Machine-learning estimates.

The (20-1) surface of Al3Cd3SnAs8P in C2 was studied in ML-r2SCAN+rVV10, where its ionisation energy equals 5.14 eV.

Within ML-r2SCAN meta-GGA, PuClNi2 in Cmcm is found to have a predicted energy band gap of 0.00 eV.

Within ML-r2SCAN+U, MnTa2P6O21 in I4/mmm (at 300 K) is found to have a lattice contribution to thermal conductivity in the isotopically pure limit of 1.48 W/m-K.

Within ML-r2SCAN with HSE06 band edges, interstitial Zr in Bi2Zr4O11 in C2/c (in the growth that favours it most) (remark: further charges may be stable) is found to have a formation energy (E_F = E_g/2) of 2.66 eV.

CuSiO in Cmcm was studied in ML-r2SCAN meta-GGA, where its predicted energy band gap equals 0.00 eV.

Within ML-HSE06 hybrid DFT, C4H4CuN2O4Re in P21/c is found to have a predicted energy band gap of 2.48 eV.

A dilute Fe impurity in C in P63/mmc was studied in ML-r2SCAN+rVV10, where its dissolution energy from the elemental solute equals 5.31 eV.

Within ML-r2SCAN+rVV10 with HSE06 band edges, Pm-3m LuPd(100) on Pm-3m Mg3NF3(100), fit 2 (remark: this method failed a lab check) is found to have an electron injection barrier of 2.08 eV.

P on the Si site (PSi) in MgCaSi in Pnma (in the growth that favours it most) was studied in ML-r2SCAN with HSE06 band edges (remark: further charges may be stable), where its formation energy (E_F = E_g/2) equals 0.28 eV.

glassy Co–Ge–B (47 at.% Co, 24 at.% Ge and 29 at.% B) was studied in ML-r2SCAN meta-GGA (remark: a learned potential made the glass), where its ρ equals 7.55 g/cm^3.

Hg2Ni2SF6 in Fd-3m was studied in ML-r2SCAN+U+rVV10, where its electron band mass equals 0.41 m₀.

Within ML-r2SCAN with HSE06 band edges, the Pd2B/6H-SiC(0001) interface (remark: this method failed a lab check) is found to have an electron injection barrier of 1.32 eV.